Task: estimate the ML-DFT-r2SCAN result for As2BaO8Sn (C2/m).
Answer: frequency of the most intense IR-active phonon 779 1/cm

Q: What does ML-r2SCAN+U shifted to the HSE06 gap give for Ba3Co2HgO6 (C2)?
A: The ideal solar cell efficiency for a 0.5 μm thick absorber with direct absorption only is 4.3 %.

Q: What does ML-DFT-PBEsol give for HfLuO7RbTe (Ima2)?
A: The estimated minimum direct band gap is 2.63 eV.

Task: estimate the ML-DFT-r2SCAN result for TlPF6 (R-3m).
Answer: minimum lattice contribution to the thermal conductivity 0.489 W/mK

Task: estimate the ML-DFT-r2SCAN result for In3La4Rh (P4/mmm).
Answer: largest intraband plasma frequency 3.70 eV

Task: estimate the ML-r2SCAN shifted to the HSE06 gap result for FrMgRhF6 (P-1).
Answer: ν_d 48.5

Q: What does ML-DFT-r2SCAN give for AsRb2Ta (Cmcm)?
A: The Q_LSP (−ε′/ε″) at 633 nm is 0.00.

Q: What does ML-r2SCAN+U+rVV10 give for I4KMnRb (P21/m)?
A: The Young's modulus E is 12.2 GPa.